Surrogate-model predictions

HfO2 (Pca21), tungsten migration by the interstitial mechanism, polar orthorhombic, charge +3 by ML-predicted r2SCAN => long-range migration barrier 2.83 eV
bulk hexagonal BN, I atom at an interstitial site, q = -1 by ML-predicted HSE06 => long-range migration barrier 0.32 eV
orthorhombic Si2N2O, Se_N with a neighbouring V_N carrying total charge +2 by surrogate r2SCAN => hopping barrier for long-range diffusion 4.43 eV
Y2O3 (Ia-3), lutetium migration by the interstitial mechanism, bixbyite, charge +3 by surrogate HSE06 => migration barrier 1.92 eV